compound; symmetry; functional; free-carrier plasma frequency [eV]
Mg₄ScIn₇; C2/m; ML-DFT (r2SCAN); 5.55